Values estimated by a neural network for materials that may not exist (not simulated directly):

Q: What does ML-r2SCAN give for Ti₈Nb in I4/mmm, tetragonal (remark: without LO-TO splitting)?
A: The highest Γ-point phonon frequency is 254 cm-1.

Q: What does ML-r2SCAN give for Zn₂BeO₃ in P4₂/mnm, tetragonal?
A: The estimated bandgap is 2.3 eV.

Task: estimate the ML-r2SCAN result for Na₂YWO₄(PO₄) in P1̄, triclinic.
Answer: shear modulus of elasticity 30 GPa

Q: What does ML-r2SCAN with HSE06's shift give for amorphous Al64B24Si12 oxide (remark: a learned potential made the glass; this method failed a lab check)?
A: The estimated E_Tauc is 6.3 eV.

Q: What does ML-r2SCAN give for a (101̄1)-oriented MoRu₃ surface in P6₃/mmc, hexagonal?
A: The electron work function is 4.5 eV.

Task: estimate the ML-r2SCAN result for a (001)-oriented Sn₅SbSe₄ surface in I4/mmm, tetragonal.
Answer: electron work function 4.3 eV

Task: estimate the ML-r2SCAN result for CrCuZn₂ in P4/mmm, tetragonal.
Answer: plasma energy 4.3 eV

Task: estimate the ML-HSE06 with spin–orbit coupling result for the In₀.₅₆₂₅Ga₀.₄₃₇₅As₀.₈₇₅P₀.₁₂₅–GaP₁₋ₓSbₓ (x = 0.75) heterointerface on GaSb(001) (remark: this method failed a lab check).
Answer: barrier height for electrons going from In₀.₅₆₂₅Ga₀.₄₃₇₅As₀.₈₇₅P₀.₁₂₅ to GaP₀.₂₅Sb₀.₇₅ 0.6 eV

Task: estimate the ML-RPBE result for a (110)-oriented Sc₂Rh surface in I4/mmm, tetragonal.
Answer: RPBE-calculated hydrogen adsorption energy ΔE_H* -0.8 eV

Task: estimate the ML-r2SCAN with HSE06 band edges result for Sb replacing Ge in GeSi₃ in P4̄m2, tetragonal (remark: further charges may be stable).
Answer: (+1/0) CTL above the VBM 0.9 eV

Task: estimate the ML-r2SCAN+rVV10 result for Li7Mn5O12 in P-1.
Answer: B0 112 GPa

Q: What does ML-r2SCAN+rVV10 give for a film of Pd(111) on B-terminated HfB₂(0001) (aluminium diboride type) (remark: this method failed a lab check)?
A: The W_sep is 4.6 J/m^2.

Q: What does ML-HSE06 give for NaLiGd₂Mg₂Si₂O₈F₄ in I4₁/acd, tetragonal?
A: The estimated bandgap is 6.4 eV.

Q: What does ML-r2SCAN give for YOH in Pnma, orthorhombic?
A: The me* is 0.9 m₀.

Task: estimate the ML-r2SCAN result for Ba₃Sr₂Ni₈Ge₁₀ in P4/m, tetragonal.
Answer: plasma energy 2.7 eV

Task: estimate the ML-r2SCAN+rVV10 with HSE06 band edges result for a film of rhombohedral Al₂O₃(0001) on cubic Si(110).
Answer: barrier height for holes going from Al₂O₃ to Si -3.7 eV

Task: estimate the ML-DD-RSH-CAM result for Mg on Pr's site in Pr2(HPO3)3·H2O in P21/c (remark: further charges may be stable; 4f levels left out).
Answer: acceptor ionization energy (0/-1) 2.5 eV

Task: estimate the ML-r2SCAN with HSE06 band edges result for Al replacing Ge in CaGeN₂ in Pna2₁, orthorhombic (in the growth that favours it most) (remark: further charges may be stable).
Answer: energy of defect formation with the Fermi level at the gap centre 0.5 eV

Q: What does ML-r2SCAN give for a dilute Co solute in Cu in Fm-3m?
A: The solution energy E_sol (elemental solute reference) is 0.5 eV.

Q: What does ML-r2SCAN give for MgCdZn₂Te₄ in I4̄, tetragonal?
A: The estimated bandgap is 1.8 eV.

Task: estimate the ML-r2SCAN result for the (10-12) surface of Ni2Sn3 in P63/mmc.
Answer: surface energy γ 1.0 J/m^2

Task: estimate the ML-r2SCAN result for K₂ZnSi in Cmcm, orthorhombic.
Answer: effective mass (holes) 1.2 m₀

Task: estimate the ML-r2SCAN result for ErIn(BO3)2 in C2/c.
Answer: high-frequency dielectric constant ε∞ 3.5

Q: What does ML-r2SCAN+rVV10 give for the Al(111)/phosphorene monolayer contact?
A: The unrelaxed W_sep is 0.7 J/m^2.

Task: estimate the ML-r2SCAN+rVV10 result for the Co(101̄0)/SnS₂ monolayer contact.
Answer: unrelaxed W_sep 5.8 J/m^2

Task: estimate the ML-r2SCAN+rVV10 with HSE06 band edges result for Pnma SrIn2O4(100) on Cmce P(010).
Answer: barrier height for holes going from SrIn₂O₄ to P -2.6 eV

Task: estimate the ML-HSE06 with spin–orbit coupling result for the GaAs₁₋ₓSbₓ (x = 0.5625)–In₀.₈₁₂₅Al₀.₁₈₇₅As₀.₄₃₇₅P₀.₅₆₂₅ heterointerface on AlSb(001) (remark: this method failed a lab check).
Answer: barrier height for electrons going from GaAs₀.₄₃₇₅Sb₀.₅₆₂₅ to In₀.₈₁₂₅Al₀.₁₈₇₅As₀.₄₃₇₅P₀.₅₆₂₅ 0.1 eV

Q: What does ML-HSE06 give for Cl on O's site in Ga3FeO6 in P-1 (remark: further charges may be stable)?
A: The (+1/0) CTL above the VBM is 3.5 eV.

Task: estimate the ML-r2SCAN on a learned potential's paths result for N migration by the vacancy mechanism in TaMo5N9 in Cm (path: the easiest).
Answer: diffusion energy barrier 2.6 eV

Q: What does ML-HSE06 give for the (101) surface of Sr16Cu7CoO28 in P1 (from the bulk band edges)?
A: The ionisation energy is 5.0 eV.

Q: What does ML-DD-RSH-CAM give for La on Ca's site in Ca2Ge3O8 in C2/m (remark: further charges may be stable)?
A: The (+1/0) CTL above the VBM is 6.6 eV.

Q: What does ML-r2SCAN+rVV10 give for amorphous (Al₂O₃)₀.₅₃₃(B₂O₃)₀.₁₃₃(ZnO)₀.₁₈₃(SiO₂)₀.₁₅ (remark: a learned potential made the glass)?
A: The formation energy is -2.9 eV/atom.